At the ML-r²SCAN+rVV10 level, LiV15Ni3Se18 (I4mm, no. 107) shows an estimated energy gap of 0.0 eV.

According to ML-DFT (r2SCAN), Cu2GeO3 (Imm2) has an average linear thermal expansion coefficient at 300 K of 9 ×10⁻⁶ K⁻¹.

According to ML-hybrid DFT (HSE06), a (010)-oriented surface of CdNaO3 (P-1, no. 2) (from the bulk band edges) has an ionisation energy of 5.4 eV.

According to ML-r²SCAN+rVV10, Y4SnTe3 (I4/mmm, no. 139) has a bulk modulus B of 65 GPa.

At the ML-r²SCAN+rVV10 level, a film of Co(0001) on TiB(101) (remark: this method failed a lab check) shows a W_sep of 4.2 J m-2.

According to ML-r²SCAN with HSE06 band edges, a native Be interstitial (Be(i)) in B1 beryllium sulfide (remark: further charges may be stable) has an E(0/+1) - E_VBM of 2.5 eV.

According to ML-r²SCAN+rVV10, a (001)-oriented surface of CsGaIn2Sb8 (Pmn21, no. 31) has a surface energy per unit area of 0.4 J m-2.

At the ML-DFT (r2SCAN) level, Pb dissolved in Ag at 800 K shows a GB segregation free energy of -0.3 eV.

At the ML-r²SCAN+rVV10 with HSE06 band edges level, I4/mmm MoSi2(001) on Fm-3m MgO(100), fit 2 (remark: this method failed a lab check) shows an n-type Schottky barrier of 3.4 eV.

At the ML-DFT (r2SCAN) level, Hf5CrSb3Pd (R3, no. 146) shows a bulk modulus B of 121 GPa.

According to an ML model of a dielectric-dependent hybrid + spin-orbit coupling, a CaTi0.25Sn0.75O3/LaY0.75In0.25O3 heterostructure on a (001) YInO3 substrate (remark: this method failed a lab check) has a VBM of CaSn0.75Ti0.25O3 relative to LaIn0.25Y0.75O3 of -0.5 eV.

At the ML-r²SCAN+rVV10 level, amorphous Si–K–Ta–O (22.1 at.% Si, 8 at.% K, 6.2 at.% Ta and 63.7 at.% O) (remark: a learned potential made the glass) shows an energy of formation from the elements of -2.9 eV/atom.